compound & space group & system & functional & remark & (+/0) thermodynamic transition level above the valence band edge [eV] \\
\hline
WCu2O4 & No. 2 & Cl atom occupying an O lattice site & ML-r2SCAN with HSE06 band edges & further charges may be stable & 1.18 \\
C8H20NiO8 & P-1 & F on O's site & ML-HSE & further charges may be stable & 2.71 \\